Output of a DFT surrogate (not calculations).

Hf2TiAlN in P4/mmm | ML-DFT-r2SCAN | elastic modulus c33: 299 GPa
Ti5VGa2C in P2/m | ML-DFT-r2SCAN | elastic modulus c33: 242 GPa
BaCa2RhO6 in P21/c | ML-DFT-r2SCAN | elastic modulus c33: 159 GPa
V5Fe4Al in P4/mmm | ML-DFT-r2SCAN | elastic modulus c33: 218 GPa
LaFeSbO6 in P-3 | ML-r²SCAN+U | elastic modulus c33: 159 GPa
La3YIr2 in R-3m | ML-DFT-r2SCAN | elastic modulus c33: 62 GPa
LiSr4Ge4N8F in P4nc | ML-DFT-r2SCAN | elastic modulus c33: 190 GPa
ScMg3Cu8 in P21/m | ML-DFT-r2SCAN | elastic modulus c33: 160 GPa